Surrogate-model predictions

Co_{i} migration in ZrO2 (P42/nmc) (tetragonal, q = +3) was studied in ML-predicted r2SCAN, where its migration barrier equals 2.38 eV.
Within ML-predicted HSE06, a defect pair of nitrogen-site chlorine and an interstitial chlorine atom (Cl_{N}–Cl_{i}) in wurtzite GaN is found to have a binding energy for Cl_{N}•• + Cl_{i}′ ⇌ (Cl_{N}-Cl_{i})• (energy released on pairing) of 1.43 eV.
Within ML-HSE06, a defect pair of germanium-site hydrogen and germanium-site tantalum (HGe–TaGe) in zinc-blende Si0.5Ge0.5 (F-43m) (an ordered alloy) (remark: shallow levels aren't counted) is found to have a transition level ε(0/−1) measured down from the CBM of 0.03 eV.
Within ML-predicted HSE06, a defect pair of hafnium-site niobium and an interstitial lithium atom (Nb_{Hf}–Li_{i}) in monoclinic HfO2 (remark: shallow levels aren't counted) is found to have a transition level ε(0/−1) measured from the VBM of 5.6 eV.
A defect pair of oxygen-site carbon and an interstitial potassium atom (C_{O}–K_{i}) in wurtzite ZnO was studied in ML-estimated HSE06, where its binding energy for E_F at midgap (energy released on pairing) equals 0.25 eV.
A defect pair of aluminum-site boron and aluminum-site scandium (BAl–ScAl) in α-Al2O3 (R-3c) was studied in estimated HSE06 (remark: shallow levels aren't counted), where its transition level ε(+2/+1) measured from the VBM equals 0.36 eV.
A defect pair of silicon-site aluminum and an interstitial iron atom (Al_{Si}–Fe_{i}) in HfSiO4 (I41/amd) was studied in estimated HSE06, where its binding energy for neutral defects (energy released on pairing) equals 4.26 eV.
Interstitial Cu next to interstitial N in 4H-SiC (P63mc) was studied in ML-estimated HSE06, where its binding energy for E_F at the VBM (energy released on pairing) equals 0.13 eV.
Mn migration by the interstitial mechanism in MgO (Fm-3m) (rock-salt, charge +1) was studied in ML-predicted HSE06, where its migration barrier equals 0.39 eV.
Within estimated HSE06, a defect pair of arsenic-site fluorine and gallium-site hafnium (FAs–HfGa) in ZB GaAs is found to have a binding energy for E_F at the CBM (energy released on pairing) of 1.59 eV.
Within surrogate HSE06, W on Al's site next to a vacancy of N in wurtzite AlN (P63mc) is found to have a binding energy for W_{Al}•• + V_{N}• ⇌ (W_{Al}-V_{N})••• (energy released on pairing) of -0.39 eV.
Within ML-HSE06, a defect pair of beryllium at a substitutional site and platinum at a substitutional site (BeC–PtC) in C (Fd-3m) is found to have a binding energy for Be_{C}′ + Pt_{C}× ⇌ (Be_{C}-Pt_{C})′ (energy released on pairing) of 3.91 eV.
Within ML-predicted HSE06, a defect pair of sulfur-site nitrogen and an interstitial carbon atom (N_{S}–C_{i}) in sphalerite (ZnS) (remark: shallow levels aren't counted) is found to have a transition level ε(0/−1) measured from the VBM of 2.05 eV.
Within surrogate HSE06, Re_{i} migration in Cu2O (Pn-3m) (cuprite, q = +2) is found to have a migration barrier of 1.05 eV.
Within ML-HSE06, Mg on Si's site next to interstitial O in alpha-quartz SiO2 (P3221) is found to have a binding energy for neutral defects (energy released on pairing) of 2.5 eV.
Within ML-predicted HSE06, Ti on Ga's site next to interstitial H in beta-Ga2O3 (C2/m) is found to have a binding energy for Ti_{Ga}• + H_{i}• ⇌ (Ti_{Ga}-H_{i})•• (energy released on pairing) of -0.39 eV.
Within ML-predicted r2SCAN, Mo_{i} migration in InP (F-43m) (zinc-blende, q = +3) is found to have a migration barrier of 1.62 eV.
Within surrogate HSE06, Ga on Ti's site next to Sc on Ti's site in anatase TiO2 (I41/amd) (remark: shallow levels aren't counted) is found to have a transition level ε(0/−2) measured from the VBM of 1.11 eV.
Within surrogate HSE06, a defect pair of hafnium-site cadmium and a hafnium monovacancy (CdHf–VHf) in ordered Hf0.5Zr0.5O2 (Pc) (an ordered alloy) is found to have a binding energy for Cd_{Hf}′ + V_{Hf}× ⇌ (Cd_{Hf}-V_{Hf})′ (energy released on pairing) of 0.94 eV.
A defect pair of a sulfur monovacancy and an interstitial oxygen atom (V_{S}–O_{i}) in 2H-WS2 was studied in ML-predicted HSE06, where its binding energy for V_{S}× + O_{i}′′ ⇌ (V_{S}-O_{i})′′ (energy released on pairing) equals 1.24 eV.
Within ML-predicted HSE06, a defect pair of fluorine at a substitutional site and vanadium at a substitutional site in c-Si (remark: shallow levels aren't counted) is found to have a transition level ε(0/−1) measured from the VBM of 1.02 eV.
Within ML-predicted HSE06, a defect pair of tin-site tantalum and an interstitial nitrogen atom (Ta_{Sn}–N_{i}) in rutile SnO2 is found to have a binding energy for Ta_{Sn}• + N_{i}••• ⇌ (Ta_{Sn}-N_{i})•••• (energy released on pairing) of -0.57 eV.
Al on Ge's site next to Be on Ge's site in rutile GeO2 (P42/mnm) was studied in surrogate HSE06 (remark: shallow levels aren't counted), where its transition level ε(−2/−3) measured down from the CBM equals 1.82 eV.
A defect pair of nitrogen-site carbon and silicon-site tin (CN–SnSi) in β-Si3N4 was studied in ML-HSE06 (remark: shallow levels aren't counted), where its transition level ε(−1/−3) measured from the VBM equals 4.9 eV.